At the ML-r2SCAN with HSE06 band edges level, iodine replacing oxygen in Sr2O(CN2) (space group R-3m) (growth conditions most conducive to defect formation) (remark: further charges may be stable) shows a formation energy with Fermi level in mid gap of 1.67 eV.
At the ML-r2SCAN on a learned potential's paths level, vacancy-mediated lanthanum self-diffusion in La3Au2 (space group R-3) (path: the easiest) shows a migration barrier of 0.54 eV.
At the ML-r2SCAN+rVV10 with HSE06 band edges level, fluorine replacing sulfur in ZrS2 (zirconium disulfide) (space group P-3m1) (remark: further charges may be stable) shows a transition level above valence band (0/-1) of 1.80 eV.
At the ML-r2SCAN+rVV10 level, the Al-terminated γ-LiAlO2-structured LiAlO2 (101)/Ga (010) interface (remark: this method failed a lab check) shows a work of separation of 1.23 J/m².